Estimates, from a fitted model

ML-estimated volume per atom [Å³]:
InCu18Si8Au7, 13.63
LiK4O6Cl, 16.04
K2ZnCu3As3O12F, 13.53
Pb5Br6O2, 28.7
Cd3Al2Ge3O12, 10.91
Nb3GeSe6, 21.5
DySbO4, 12.74
YGa5, 19.17